Within ML-r2SCAN, Bi₂Pt₄Ti₃Sb₂ (I4̄2m) is found to have an electronic permittivity by r2SCAN of 20.2. Rb2Li3I5 (C2/m) was studied in ML-r2SCAN and r2SCAN+rVV10, where its electronic permittivity equals 3.18. Within ML-HSE06, olivine-type LuNaGeO₄ is found to have an electronic permittivity of 2.98. InFeSrO₄ (P2₁/c) was studied in ML-HSE06, where its electronic permittivity equals 3.90.